Estimates, from a fitted model

For each compound: ML-estimated Young's modulus [GPa]; ML-estimated highest Raman-active frequency [cm-1]; ML-estimated mean atomic volume [Å³]; ML-estimated formation enthalpy [eV/atom]
Y2Si2Se7 is 51, 501, 26.2, -1.3
LuCo3Cu5Au3 is 142, 273, 14.03, -0.12
Co2.06Mo10.94 is 295, 299, 14.84, 0.02
Ba2GdTaO6 is 183, 774, 15.35, -3.4
Ba0.92Ni4Sb1.2Sn10.8 is 101, 203, 22.3, -0.31
Ti0.6Nb0.4C is 499, 678, 10.66, -0.9
RuIn2 is 160, 233, 18.75, -0.15
Ni7Cu6 is 181, 284, 11.25, -0.01
Mo0.84W0.16 is 346, 261, 15.55, -0.03
EuCu2Si0.76Ge1.24 is 122, 332, 17.27, -0.49
BaY4Co2Si5 is 132, 371, 20.8, -0.77
InFe3N is 243, 582, 11.72, -0.08
Mn2PdSi is 163, 309, 13.40, -0.39
InFe3C is 218, 640, 11.71, 0.03
CuCdIn0.3Ga0.7Se3 is 59, 252, 24.2, -0.60
Hf6P7 is 205, 380, 18.00, -1.4
Im-3m Ta2.79Ti5.21O0.02 is 69, 277, 17.67, -0.02
Se2MoC4 is 42.9, 1555, 17.07, 0.10
R3m Ti2FeCrSb2 is 156, 305, 17.46, -0.43
TbNiP is 158, 314, 17.01, -1.3
HfTi4NO4 is 272, 667, 11.07, -2.7
ZnSb0.9As0.1 is 81, 212, 24.1, -0.10
C2/m Al2.9Ga0.1Co is 191, 438, 14.30, -0.39
Ge0.98O0.02 is 103, 361, 22.5, -0.03